Surrogate-model predictions for real and hypothetical materials (not simulated directly).

ML-r2SCAN+rVV10 gives Ge34Te29Se37 glass (remark: a learned potential made the glass) a Young's modulus of 19.5 GPa.

ML-r2SCAN+rVV10 gives 72HfO2·25SiO2·3SrO glass (remark: a learned potential made the glass) a Young's modulus of 119 GPa.

ML-r2SCAN+rVV10 predicts that Si63C31N6 glass (at.%, mass density 2.430 g cm⁻³) (remark: a learned potential made the glass) has a Young's modulus of 166 GPa.

ML-r2SCAN+rVV10 predicts that Y56N35H9 glass (mass density 2.292 g cm⁻³) (remark: a learned potential made the glass) has a Young's modulus of 89 GPa.

ML-DFT (r2SCAN) gives amorphous Hf75B19Mg6 (remark: a learned potential made the glass; the modulus is about 15% above a fully relaxed glass's) a Young's modulus of 106 GPa.

ML-r2SCAN+rVV10 predicts that amorphous Si97Ta3 oxide (remark: a learned potential made the glass) has a Young's modulus of 67 GPa.

ML-r2SCAN+rVV10 predicts that Bi24Sb14Te62 glass (remark: a learned potential made the glass) has a Young's modulus of 21.6 GPa.

ML-r2SCAN+rVV10 predicts that Si0.93Ca0.07O1.551N0.253 glass (remark: a learned potential made the glass) has a Young's modulus of 86 GPa.

ML-r2SCAN+rVV10 gives Si0.85Al0.1B0.05O1.4N0.35 glass (remark: a learned potential made the glass) a Young's modulus of 97 GPa.

ML-r2SCAN+rVV10 gives 34.2La2O3·65.8SiO2 glass (remark: a learned potential made the glass) a Young's modulus of 77 GPa.

ML-r2SCAN+rVV10 gives Al0.57Sr0.22Si0.21O0.763N0.488 glass (remark: a learned potential made the glass) a Young's modulus of 126 GPa.

ML-r2SCAN+rVV10 predicts that (HfO2)0.942(La2O3)0.037(Al2O3)0.021 glass (remark: a learned potential made the glass) has a Young's modulus of 144 GPa.

ML-DFT (r2SCAN) gives amorphous Co70Hf12Fe11Zr7 (remark: a learned potential made the glass; the modulus is about 15% above a fully relaxed glass's) a Young's modulus of 142 GPa.

ML-r2SCAN+rVV10 predicts that 30.7Al2O3·49.7SnO2·19.6ZnO glass (remark: a learned potential made the glass) has a Young's modulus of 140 GPa.

ML-DFT (r2SCAN) gives glassy Fe73Nb8B19 (remark: a learned potential made the glass; the modulus is about 15% above a fully relaxed glass's) a Young's modulus of 168 GPa.

ML-r2SCAN+rVV10 gives 65ZnO·35SiO2 glass (remark: a learned potential made the glass) a Young's modulus of 80 GPa.

ML-r2SCAN+rVV10 gives Si0.77La0.12Zr0.11O1.159N0.521 glass (remark: a learned potential made the glass) a Young's modulus of 110 GPa.

ML-r2SCAN+rVV10 predicts that 60ZnO·23SiO2·11ZrO2·6WO3 glass (remark: a learned potential made the glass) has a Young's modulus of 86 GPa.

ML-r2SCAN+rVV10 gives (Al2O3)0.87(Nb2O5)0.13 glass (remark: a learned potential made the glass) a Young's modulus of 153 GPa.

ML-r2SCAN+rVV10 gives amorphous Zr73Ni27 oxide (remark: a learned potential made the glass) a Young's modulus of 135 GPa.

ML-r2SCAN+rVV10 predicts that Hf0.43Al0.33La0.24O1.401N0.209 glass (remark: a learned potential made the glass) has a Young's modulus of 123 GPa.

ML-r2SCAN+rVV10 predicts that Ge28As16Te24Se32 glass (remark: a learned potential made the glass) has a Young's modulus of 20.7 GPa.

ML-r2SCAN+rVV10 predicts that 58.2SiO2·21.3Ga2O3·20.6In2O3 glass (remark: a learned potential made the glass) has a Young's modulus of 85 GPa.

ML-DFT (r2SCAN) gives glassy Fe69Nb23B8 (remark: a learned potential made the glass; the modulus is about 15% above a fully relaxed glass's) a Young's modulus of 143 GPa.

ML-r2SCAN+rVV10 gives 73CaO·27HfO2 glass (remark: a learned potential made the glass) a Young's modulus of 84 GPa.

ML-r2SCAN+rVV10 gives As66Te34 glass (remark: a learned potential made the glass) a Young's modulus of 22.3 GPa.

ML-r2SCAN+rVV10 predicts that Ta44Pb13Sb43 glass (remark: a learned potential made the glass) has a Young's modulus of 63 GPa.

ML-r2SCAN+rVV10 predicts that 81.7SnO2·18.3B2O3 glass (remark: a learned potential made the glass) has a Young's modulus of 106 GPa.

ML-r2SCAN+rVV10 gives In13Ge8As33Se46 glass (remark: a learned potential made the glass) a Young's modulus of 24.6 GPa.

ML-r2SCAN+rVV10 gives Hf0.71Lu0.22Zr0.07O1.305N0.39 glass (remark: a learned potential made the glass) a Young's modulus of 148 GPa.

ML-DFT (r2SCAN) predicts that Fe42Co14B44 glass (remark: a learned potential made the glass; the modulus is about 15% above a fully relaxed glass's) has a Young's modulus of 231 GPa.

ML-r2SCAN+rVV10 gives (TeO2)0.87(La2O3)0.13 glass (remark: a learned potential made the glass) a Young's modulus of 43.9 GPa.